Formula  Method  Remark  Gravimetric density [g/cc]
Zn0.66Co0.06P0.28 amorphous alloy  ML-r2SCAN  a learned potential made the glass  5.68
amorphous Si57Ti33Hf10 oxide  ML-r2SCAN+rVV10  a learned potential made the glass  3.26
a-P0.65Zn0.35O1.975  ML-r2SCAN+rVV10  a learned potential made the glass  3.13
a-Sn0.73In0.15Ga0.12O1.86  ML-r2SCAN+rVV10  a learned potential made the glass  6.52
a-Ge0.41Se0.2S0.39  ML-r2SCAN+rVV10  a learned potential made the glass  3.67
a-Ti0.67Mg0.25Y0.08O1.71  ML-r2SCAN+rVV10  a learned potential made the glass  3.92
a-Sn0.63Si0.37O2  ML-r2SCAN+rVV10  a learned potential made the glass  4.84
amorphous B45Si33Al14Ti8 oxide  ML-r2SCAN+rVV10  a learned potential made the glass  2.22
a-Ge0.15Sb0.29Se0.56  ML-r2SCAN+rVV10  a learned potential made the glass  4.89
a-NbHfBOxNy (Nb:Hf:B = 93:5:2, O:N = 77:23)  ML-r2SCAN+rVV10  a learned potential made the glass  4.90
a-Si0.6Zr0.26B0.07Y0.07O1.93  ML-r2SCAN+rVV10  a learned potential made the glass  3.19
amorphous Sb50Zn37W8Sn5 oxide  ML-r2SCAN+rVV10  a learned potential made the glass  6.11
Pb0.47Y0.38C0.15 amorphous alloy  ML-r2SCAN  a learned potential made the glass  7.69
a-SiCaOxNy (Si:Ca = 89:11, O:N = 83:17)  ML-r2SCAN+rVV10  a learned potential made the glass  2.49
a-SiCaOxNy (Si:Ca = 66:34, O:N = 50:50)  ML-r2SCAN+rVV10  a learned potential made the glass  2.88
a-Ti0.58Ta0.42O2.21  ML-r2SCAN+rVV10  a learned potential made the glass  5.79
a-Si0.56Zn0.17P0.18Al0.09O1.875  ML-r2SCAN+rVV10  a learned potential made the glass  2.62
a-Ga0.21Sb0.04Se0.61S0.14  ML-r2SCAN+rVV10  a learned potential made the glass  4.31
amorphous Hf68Ti23Y9 oxide  ML-r2SCAN+rVV10  a learned potential made the glass  7.98
a-Hf0.61Si0.28Ta0.11O2.055  ML-r2SCAN+rVV10  a learned potential made the glass  7.12
a-Hf0.52Al0.3Nb0.13Si0.05O1.915  ML-r2SCAN+rVV10  a learned potential made the glass  6.89
a-In0.42Sn0.29Y0.29O1.645  ML-r2SCAN+rVV10  a learned potential made the glass  6.31
a-Ta0.67Y0.33O2.17  ML-r2SCAN+rVV10  a learned potential made the glass  7.20
a-Sn14Ge24Se62  ML-r2SCAN+rVV10  a learned potential made the glass  4.66